Estimates, from a fitted model

For each compound: ML-estimated thermal conductivity [W/(m K)]; ML-estimated melting temperature T_m [K]
CsMn₂Cl₅ is 0.95, 873
BiPSe₃ [Pnma, No. 62] is 0.84, 826
LiSnSe2 is 7.6, 986
NbFe2Bi is 7.4, 1459
CaTi(AsO₄)₂ [C2/m, No. 12] is 2.90, 1377
Tl₀.₉₉Ag₀.₀₁TaS₃ is 0.91, 1267
Cu2ZrTeO6 is 2.25, 1506
Ti₂In₂WO₁₀ is 3.74, 1733
Ag₃GeP₇ is 1.56, 1039
Pr₀.₆₈Y₀.₃₂S [Fm3̄m, No. 225] is 26.6, 2212
KBa₂Br₅ [I4/mcm, No. 140] is 0.74, 994
Nd₀.₀₃Pr₀.₉₇Ag₁.₂₅As₂ is 7.5, 1409
MoSSe₀.₉₇O₀.₀₃ is 27.4, 1471
MnFeSb is 6.4, 1232
GaAg5Se4 is 0.291, 1080
CaMn4O12 is 3.31, 1043